1. BaNb4O6(001)/CsN3(112) Schottky contact: ML-r²SCAN+rVV10 with HSE06 band edges (remark: this method failed a lab check) electron barrier 1.58 eV
2. rhombohedral C1 Cr2 Ge1 [R-3m]: ML-DFT (r2SCAN) resistivity at 300 K 45.5 μΩ cm
3. monoclinic Al3 Nb2 [C2/m], (11-1)-oriented surface: ML-DFT (r2SCAN) work function 4.29 eV
4. LaYO3/SrSnO3 on a (001) SrZrO3 substrate: an ML model of a dielectric-dependent hybrid + SOC (remark: this method failed a lab check) hole barrier from the first layer into the second 0.55 eV
5. tetragonal Ba1 Hf1 Zr1 [P4/nmm], (213)-oriented surface: ML-DFT (r2SCAN) surface energy 0.67 J/m2
6. cubic Ag5 Mg8 [I-43m], (100)-oriented surface: ML-DFT (r2SCAN) adsorption energy of S by r2SCAN -2.19 eV
7. monolayer GeSe on TiS2: ML-r²SCAN+rVV10 with HSE06 band edges (remark: this method failed a lab check) electron barrier 1.83 eV
8. orthorhombic B4 C1 K1 N3 [Cmcm], S at the N position: ML-r²SCAN with HSE06 band edges (remark: further charges may be stable) transition level above valence band (0/-1) 2.68 eV
9. Zr2Si(001)/KMgH3(100) Schottky contact: ML-r²SCAN+rVV10 with HSE06 band edges (remark: this method failed a lab check) electron barrier 0.76 eV
10. GeS(100)/Cu2CdSnTe4(001) interface: ML-r²SCAN+rVV10 with HSE06 band edges valence offset (film less substrate) -0.49 eV
11. rhombohedral B2 Gd1 Mo1 O6 [R-3]: ML-DFT (r2SCAN) estimated band gap 2.35 eV
12. orthorhombic Ba1 Hg1 Se4 Sn1 [Fdd2], (101)-oriented surface: ML-r²SCAN+rVV10 surface energy 0.44 J/m2
13. Sc5Pb3 deposited on AlN(10-10): ML-DFT (r2SCAN) interface energy 1.21 J/m²
14. rhombohedral As1 Ga1 Hg1 S1 [R3m], vacant As site: ML-r²SCAN with HSE06 band edges (remark: further charges may be stable) transition level above valence band (+1/0) 0.60 eV
15. KNbO3/BiAlO3 on a (001) LaGaO3 substrate: an ML model of a dielectric-dependent hybrid + SOC (remark: this method failed a lab check) electron barrier from the first layer into the second 0.38 eV
16. orthorhombic Co1 Lu1 O3 [Pnma]: ML-r²SCAN+U electron effective mass 1.49 m_e